Calculated results with some random noise added

Compound, Symmetry, Case, Method, Remark, Result
4H-SiC, P6_3mc, phosphorus substitutional on carbon next to a carbon monovacancy, approximate HSE06 hybrid DFT, -, complex binding energy (energy cost of separating the pair) for P_C (q = +1) + V_C (q = -2) → (P_C-V_C) (q = -1) 1.8 eV
monoclinic HfO2, P21/c, Si on Hf's site next to interstitial Li, approximate HSE06 hybrid DFT, -, complex binding energy (energy cost of separating the pair) for neutral defects 1.25 eV
θ-Al2O3, C2/m, vacancy of O next to interstitial H, approximate HSE06 hybrid DFT, -, complex binding energy (energy cost of separating the pair) for neutral defects 2.01 eV
β-Ga2O3, C2/m, "oxygen-vacancy-assisted migration of oxygen-site sulfur, charge state 0", approximate r2SCAN meta-GGA, -, migration barrier Em in the [0 1 0] direction 3.55 eV
rutile SnO2, P4_2/mnm, antimony substitutional on tin next to a tin monovacancy, approximate HSE06 hybrid DFT, Sb_Sn–v_Sn can rearrange into a lower defect, ε(2−/3−) − Ev 1.79 eV
beta-Si3N4, -, carbon substitutional on nitrogen next to a germanium substitutional on silicon, approximate HSE06 hybrid DFT, some electrons of C_N–Ge_Si(-3) may be the host's own, complex binding energy (energy cost of separating the pair) for C_N (q = -1) + Ge_Si (q = -2) → (C_N-Ge_Si) (q = -3) -0.86 eV
Ge, -, "helium interstitial migration, charge state 0", approximate HSE06 hybrid DFT, -, 3D migration energy barrier Em 1.13 eV
Si, -, substitutional aluminum impurity next to a substitutional platinum impurity, approximate HSE06 hybrid DFT, -, complex binding energy (energy cost of separating the pair) for neutral defects 1.48 eV